Learned estimates of DFT results:

Compound  Method  Remark  Result
Hg0.5625Zn0.4375Se/ZnSe0.75Te0.25 on MgSe(110)  ML-HSE06 + spin-orbit coupling  this method failed a lab check  VBO (Hg₀.₅₆₂₅Zn₀.₄₃₇₅Se − ZnSe₀.₇₅Te₀.₂₅) -0.01 eV
AlₓGa₁₋ₓP (x = 0.5625)/AlₓGa₁₋ₓP (x = 0.75) heterojunction, coherently strained to (110)-oriented GaAs  ML-HSE06 + spin-orbit coupling  this method failed a lab check  VBO (Al₀.₅₆₂₅Ga₀.₄₃₇₅P − Al₀.₇₅Ga₀.₂₅P) 0.11 eV
GaAs0.8125P0.1875/In0.1875Al0.8125P on ZnS0.5Se0.5(110)  ML-HSE06 + spin-orbit coupling  this method failed a lab check  VBO (GaAs₀.₈₁₂₅P₀.₁₈₇₅ − In₀.₁₈₇₅Al₀.₈₁₂₅P) 0.95 eV
MgSe₁₋ₓTeₓ (x = 0.9375)/InₓAl₁₋ₓP (x = 0.8125) heterojunction, coherently strained to (001)-oriented CdTe  ML-HSE06 + spin-orbit coupling  this method failed a lab check  VBO (MgSe₀.₀₆₂₅Te₀.₉₃₇₅ − In₀.₈₁₂₅Al₀.₁₈₇₅P) -0.73 eV
InₓGa₁₋ₓAs (x = 0.0625)/Si₀.₈₁₂₅Ge₀.₀₆₂₅Sn₀.₁₂₅ heterojunction, coherently strained to (001)-oriented GaAs  ML-HSE06 + spin-orbit coupling  this method failed a lab check  VBO (In₀.₀₆₂₅Ga₀.₉₃₇₅As − Si₀.₈₁₂₅Ge₀.₀₆₂₅Sn₀.₁₂₅) -0.09 eV
In0.5625Ga0.4375As0.875P0.125/InAs0.75Sb0.25 on InAs(110)  ML-HSE06 + spin-orbit coupling  this method failed a lab check  VBO (In₀.₅₆₂₅Ga₀.₄₃₇₅As₀.₈₇₅P₀.₁₂₅ − InAs₀.₇₅Sb₀.₂₅) -0.23 eV
AlAs/In₀.₁₈₇₅Al₀.₃₁₂₅Ga₀.₅As₀.₈₇₅Sb₀.₁₂₅ heterojunction, coherently strained to (001)-oriented GaAs  ML-HSE06 + spin-orbit coupling  this method failed a lab check  VBO (AlAs − In₀.₁₈₇₅Al₀.₃₁₂₅Ga₀.₅As₀.₈₇₅Sb₀.₁₂₅) -0.72 eV
Al0.6875Ga0.3125As/GaAs0.0625P0.875Sb0.0625 on GaP(001)  ML-HSE06 + spin-orbit coupling  this method failed a lab check  VBO (Al₀.₆₈₇₅Ga₀.₃₁₂₅As − GaAs₀.₀₆₂₅P₀.₈₇₅Sb₀.₀₆₂₅) 0.00 eV